Estimates, from a fitted model

For each compound: ML-estimated thermal conductivity [W/(m K)]; ML-estimated characteristic Debye temperature [K]
MgInIr 15.9 240
Zr3P4 5.4 420
Cu3NbS3.91Se0.09 3.77 290
Nb2CrS6 5.3 310
Y2TlAu 13.8 200
Bi4Br5 0.456 110
Nd2W4O15 1.83 300
CdP4Ga4Se 9.3 350
Nd5P3 7.7 260
AgAs2 3.97 210
CoSi2O5 4.52 580
PrCuTeO 2.19 230
I2O7 5.6 270
Al0.1552Cu0.03Te2.94As1.7848 0.90 180
scandium(III) hydride 12.3 710
VBi4ClO8 0.95 240
Sc1.1Yb0.9Si2O7 5.0 570
K4ZnO3 2.08 290
Rb1.96Cs0.04Pd3S4 1.76 170
YRhO3 (Pnma) 5.1 470
CaNiSb 21.8 280
LiY0.9Lu0.1F4 4.90 420
Na0.92Ag0.08InSe2 0.89 220
YbIn2IO4 (P4/mmm, No. 123) 3.47 280
Dy8Ag3Ge2Sb8 3.76 240
RbCrO2 3.66 460
Ca1.008Mg0.984Fe0.005Mn0.0027Ti0.0003C2O6 5.7 580
Pr2NiBi 1.29 180
Ta4SiS6 2.67 310
Mo4Se3S5 40.1 280
Be2Sn2AsP3 10.4 400
SrTaAgO4 1.51 330